Surrogate-model predictions

Hf0.5Zr0.5O2 in hafnia's polar orthorhombic form, with Hf and Zr in alternate (001) planes, Li_Hf substitutional defect as a nearest neighbour of Zn occupying one Hf site | ML-estimated HSE06 | binding energy of the -5 complex -0.64 eV
4H-SiC [P63mc], Ni_Si-Pd_C complex | ML-estimated HSE06 | binding energy (positive if they attract) (Ni_Si(-1) + Pd_C(0) → Ni_Si–Pd_C(-1)) 1.88 eV
zinc-blende GaAs, nearest-neighbor pair of a Cr atom at an interstitial site and an As vacancy | ML-estimated HSE06 | pair binding energy (v_As(0) + Cr_i(+1) → v_As–Cr_i(+1)) 1.72 eV
θ-Al2O3, complex of one Zn atom in place of a host Al atom and a single C atom replacing O at nearest-neighbour separation | ML-HSE06 | binding energy (positive if they attract) (between neutral defects) 2.18 eV
monoclinic HfO2, W on Hf's site next to interstitial Cu | ML-estimated HSE06 | binding energy (positive if they attract) (W_Hf(-1) + Cu_i(-1) + e⁻ → W_Hf–Cu_i(-3)) 1.01 eV
wurtzite GaN, aluminum on the gallium site paired with molybdenum on the gallium site | surrogate HSE06 | binding energy, neutral complex from neutral partners 0.02 eV
Si-I, Au_Si substitution paired with titanium in place of one silicon atom | surrogate HSE06 | binding energy, neutral complex from neutral partners 0.65 eV
diamond-cubic Ge [Fd-3m], tellurium in place of one germanium atom paired with a carbon interstitial | ML-HSE06 | binding energy evaluated at the valence band's top 0.29 eV
InGaZnO4 [P2/m], As_In-Hf_In pair, an ordered alloy | ML-predicted HSE06 | fixed-charge binding energy for As_In(0) + Hf_In(+1) → As_In–Hf_In(+1) 0.25 eV
rhombohedral LaAlO3 [R-3c], P-on-Al substitution paired with the C_i defect at nearest-neighbour distance | ML-HSE06 | binding energy of the pair in charge state 0 1.86 eV
wurtzite AlN, phosphorus substituting for aluminum next to a sulfur atom occupying a nitrogen site | surrogate HSE06 | neutral binding energy 1.96 eV
cubic diamond (C), extra Fe atom between lattice sites paired with an interstitial Fe atom at nearest-neighbour distance | ML-estimated HSE06 | binding energy (positive if they attract) (Fe_i(0) + Fe_i(+1) → Fe_i–Fe_i(+1)) 1.3 eV